Learned estimates of DFT results for possibly hypothetical materials (not simulated directly):

formula	space group	system	theory	remark	result
CsPdPaTe3	P21/m	-	ML-r²SCAN	-	bulk modulus B 21.4 GPa
amorphous Si0.56Al0.41Y0.03O1.295N0.324	-	-	ML-r²SCAN	a learned potential made the glass	per-atom formation energy -2.58 eV per atom
In0.125Al0.875As0.0625P0.9375/In0.0625Ga0.9375As0.5P0.5 on GaAs(001)	-	-	ML-HSE06 with spin–orbit coupling	this method failed a lab check	valence-band edge of In0.125Al0.875As0.0625P0.9375 above that of In0.0625Ga0.9375As0.5P0.5 -0.66 eV
ScAl7Sb8	P-4m2	-	ML-HSE06, on the structure from r2SCANh	-	ion-clamped dielectric constant from the HSE06 hybrid functional 9.8
YTa6O8	R-3	O_Y–Y_O double antisite, charge: 0	ML-r2SCAN+rVV10	-	ΔE for site exchange of a nearby atom pair 7.58 eV
YCuO2	P63/mmc	rhodium substitutional on copper (Rh_Cu), in the growth that favours it most	ML-r2SCAN with HSE06 band edges	further charges may be stable	defect formation enthalpy with the Fermi energy at midgap 2.35 eV
GeGdMg2	Fm-3m	(110) surface	ML-r2SCAN+rVV10	-	surface energy σ 0.94 J/m^2
Cu3Au(111) on PtSi(111) (MnP structure)	-	-	ML-r2SCAN+rVV10	this method failed a lab check	work of separation 2.63 J/m^2